These calculated values have been blurred a little, so none is exact.

With exchange and correlation described by approximate DFT (r2SCAN), the Arrhenius activation energy for diffusion for Cu migration by the vacancy mechanism in Mo (Im-3m, bcc, on Mo's site, paired with a vacancy of Mo) is about 4.1 eV.
At the approximate DFT (r2SCAN) level, the Arrhenius activation energy for diffusion for vacancy-mediated Zn diffusion on the Ru sublattice in hcp Ru (P6₃/mmc) is about 4.84 eV.
Approximate DFT (r2SCAN) predicts the Arrhenius activation energy for diffusion for Si migration by the vacancy mechanism in Ti (P63/mmc, hcp, on Ti's site, paired with a vacancy of Ti) to be about 3.8 eV.
For a system consisting of vacancy-mediated Al diffusion on the Ti sublattice in hcp Ti (P6₃/mmc), the approximate DFT (r2SCAN) Arrhenius activation energy for diffusion is 3.36 eV.
The table lists the approximate DFT (r2SCAN) Arrhenius activation energy for diffusion for vacancy-mediated Co diffusion on the Nb sublattice in bcc Nb (Im3̄m) as 3.80 eV.
For the Arrhenius activation energy for diffusion for vacancy-mediated Zn diffusion on the Cu sublattice in fcc Cu (Fm3̄m), the approximate DFT (r2SCAN) value is 1.70 eV.
For reference, the approximate DFT (r2SCAN) Arrhenius activation energy for diffusion for vacancy-mediated Pd diffusion on the Ag sublattice in fcc Ag (Fm3̄m) is about 2.2 eV.
Density functional theory with approximate DFT (r2SCAN) puts the Arrhenius activation energy for diffusion for vacancy-mediated In diffusion on the Mo sublattice in bcc Mo (Im3̄m) at 3.9 eV.
The short answer is that the approximate DFT (r2SCAN) Arrhenius activation energy for diffusion for vacancy-mediated Mo diffusion on the Rh sublattice in fcc Rh (Fm3̄m) is about 3.80 eV.
The table lists the approximate DFT (r2SCAN) Arrhenius activation energy for diffusion for vacancy-mediated Cu diffusion on the Rh sublattice in fcc Rh (Fm3̄m) as about 3.51 eV.
The approximate DFT (r2SCAN) prediction for the Arrhenius activation energy for diffusion of vacancy-mediated Si diffusion on the Nb sublattice in bcc Nb (Im3̄m) is about 2.87 eV.
Going by approximate DFT (r2SCAN), the Arrhenius activation energy for diffusion for vacancy-mediated Sn diffusion on the Co sublattice in hcp Co (P6₃/mmc) should be 2.68 eV.
In approximate DFT (r2SCAN), the Arrhenius activation energy for diffusion associated with vacancy-mediated Ta diffusion on the Au sublattice in fcc Au (Fm3̄m) is about 2.2 eV.
